Estimates, from a fitted model

For each compound: ML-estimated electron effective mass [m₀]; ML-estimated Debye temperature [K]; ML-estimated shear modulus [GPa]; ML-estimated highest zone-centre phonon frequency [meV]; ML-estimated Youngs modulus [gigapascals]
Pb0.92Sn1.08PdCl6 is 1.24 150 8.3 42 22
KCdSb is 0.093 180 14.0 19 35
Ga0.92B0.08N is 0.236 646 121 100 290
Li0.12Au0.48Sn2As2 is 0.141 210 23.6 31 62
BiSeCl is 0.382 149 12.7 28 32
Ca5Cd3SeS7 is 0.362 298 28.3 39 73
Sr4InTaO8 is 0.62 405 63 91 160
Cd3As0.16P1.84 is 0.058 221 24.1 38 63